Estimated by a model fitted to DFT

compound, functional, interfacial work of separation [J m-2]
orthorhombic PtSi(011)/tetragonal Nb21S8(100), ML-estimated r²SCAN+rVV10, 3.08